Estimates, from a fitted model

# ML-estimated band gap [eV]; ML-estimated Debye temperature [K]; ML-estimated static dielectric constant
Sb2Te2.7Se0.3: 0.33, 170, 197
RbTb2CuS4: 1.96, 268, 12.5
AlTe3: 1.04, 164, 19.3
Y0.96Ce0.04FeO3: 2.08, 537, 26.5
ordered Ga0.8In0.2Sb: 0.54, 251, 16.2
LuAs0.02P0.98O4: 8.40, 491, 8.1
NaSc(TiO3)2: 3.53, 621, 52
AlP0.8Sb0.2: 1.86, 445, 10.6